Rough figures, taken from calculations and perturbed at random.

Approximate r2SCAN+rVV10 with HSE06 band edges | the chalcopyrite CuInTe2(110)/trigonal SiO2(01-11) interface | band offset CBM(CuInTe2) − CBM(SiO2) | about -3.95 eV
System: substitutional Ca on the Hf site next to substitutional Sn on the Hf site in monoclinic HfO2 (remark: some electrons of Ca_Hf–Sn_Hf(-4) may be the host's own); functional: approximate r²SCAN; metastable E(4−/3−) - E_VBM: 3.79 eV.
Applied to Cl diffusing interstitially in rocksalt MgO (-1 charge state), approximate r²SCAN gives the E_mig for 3D diffusion as 0.87 eV.
In the case of substitutional B on the C site next to substitutional S on the C site in 4H-SiC, the association energy (isolated defects minus complex) for neutral pair from neutral constituents from approximate HSE is about 3.2 eV.
Based on approximate r2SCAN with HSE06 band edges, the p-type barrier height for NbIr3 on SiGe(001) (remark: this method failed its lab check) is estimated at about 0.2 eV.
For Au migration by the interstitial mechanism in SnO2 (P42/mnm, rutile, charge +1), approximate r²SCAN gives the migration barrier along [0 0 1] as 0.2 eV.
For the dopant segregation energy (interface minus Si bulk) of substitutional Mg on the Si site at the GaP/Si(001) interface (1.69×10¹⁴ per cm²), approximate HSE yields -1.54 eV.
The approximate r²SCAN prediction for the association energy (isolated defects minus complex) for Ca_{Hf}[2−] + Mg_{Hf}[2−] → (Ca_{Hf}–Mg_{Hf})[4−] of substitutional Ca on the Hf site next to substitutional Mg on the Hf site in monoclinic HfO2 (remark: Ca_Hf–Mg_Hf(-4) may not be converged) is -0.54 eV.
This section concerns substitutional Si on the Hf site next to H in an interstitial position in monoclinic ordered Hf0.5Zr0.5O2 (Pc, an ordered alloy), whose association energy (isolated defects minus complex) for neutral pair from neutral constituents in approximate HSE is 1.1 eV.
This section concerns Te in the Ir matrix (T = 450 K), whose E_seg at the most stable site in approximate r²SCAN is -1.60 eV.
